Surrogate-model predictions for known or invented materials (not first-principles results).

Crystal; Space group; System; Theory; Remark; Result
amorphous Si74B13Al8La5 oxide; -; -; ML-r2SCAN; a learned potential made the glass; static relative permittivity ε_r 4.66
TmNiSb (110) (F4̄3m) with a NbRu (111) (P4/mmm) overlayer; -; -; ML-r²SCAN+rVV10; this method failed a lab check; work of separation per unit area 3.30 J/m^2
amorphous gallium tantalum lanthanum oxide (Ta/(Ga+Ta+La) = 0.26, La/(Ga+Ta+La) = 0.07); -; -; an ML model of a learned potential; -; density 5.41 g/cm³
NiCrO2; P21/m; (101) surface; ML-r2SCAN; -; E_vac − E_VBM 4.07 eV
amorphous SiO₂/HfO₂ stack with an oxide layer whose cations are 50% actinium and 50% lutetium at a combined areal density of 3.6×10¹⁴ cm⁻²; -; -; ML-r2SCAN; "a learned potential made the glass; this method failed a lab check; the HfO2 is largely crystalline"; gate threshold voltage shift -0.428 V
amorphous Pb54Ge36Ta10 oxide; -; -; ML-r²SCAN+rVV10; a learned potential made the glass; elastic modulus 39.6 GPa
AgLa₃Te₆; R3; -; ML-r²SCAN+rVV10; -; ΔH_f -1.30 eV per atom
Ce₃GaN(110) surface; Pm3̄m; -; ML-r2SCAN; -; workfunction 2.39 eV
amorphous Ga13Sb7Se42Te38; -; -; ML-HSE06; a learned potential made the glass; predicted band gap E_g excluding band-tail states 1.39 eV
CuAl₂ (101) (I4/mcm)/Rb₂PtS₂ (011) (Immm) interface; -; -; ML-r²SCAN+rVV10 with HSE06 band edges; this method failed a lab check; n-type barrier height 0.94 eV
Ca₂PdSi(112̄3) surface; R3m; -; ML-RPBE; -; DFT (RPBE) adsorption energy for H* -0.46 eV
Ti₇W₈; C2/c; -; ML-r2SCAN; -; plasma frequency 2.96 eV
AgScSe₂ (0001) (P3̄m1) with an IrGe (011) (Pnma) overlayer; -; -; ML-r²SCAN+rVV10; this method failed a lab check; work of separation per unit area 1.26 J/m^2
VMo₃Al₂C₂; P3m1; -; ML-r2SCAN; -; G-modulus 124 GPa
K₂SrF₄; Pbam; -; ML-r²SCAN+rVV10; -; predicted E_gap 6.67 eV
La₆Ga₅Al(110) surface; P4̄2m; -; ML-r2SCAN; -; workfunction 3.09 eV
C13H10ClNO2; P-1; -; ML-HSE06; -; static dielectric constant ε_0 4.04
amorphous Al41Hf36Zr23 oxynitride with 15% N; -; -; ML-r²SCAN+rVV10; a learned potential made the glass; ΔE_f -3.19 eV per atom
Ca2(PO4)3; R-3c; -; ML-r2SCAN; -; bulk modulus B_0 58 GPa
Y₆NiSi₂S₁₄; P3; point defect As_Si; ML-HSE06; further charges may be stable; (0/+) level relative to the valence band maximum 1.74 eV
amorphous hafnium indium germanium tin oxide (In/(Hf+In+Ge+Sn) = 0.28, Ge/(Hf+In+Ge+Sn) = 0.16, Sn/(Hf+In+Ge+Sn) = 0.15); -; -; ML-r2SCAN; a learned potential made the glass; static relative permittivity ε_r 15.6
CdZnTe₂; P3m1; point defect Li_Zn; ML-r²SCAN+rVV10 with HSE06 band edges; further charges may be stable; (−/0) level relative to the valence band maximum 0.07 eV
Ra2PtTiO6; P4mm; Dy on Pt's site; ML-HSE06; "further charges may be stable; 4f levels left out"; (−/0) level relative to the valence band maximum 0.24 eV
a-Ge–Sb–Te–S (10 at.% Ge, 5 at.% Sb, 72 at.% Te and 13 at.% S); -; -; ML-r²SCAN with HSE06's shift; "a learned potential made the glass; this method failed a lab check"; predicted optical band gap (Tauc) 0.62 eV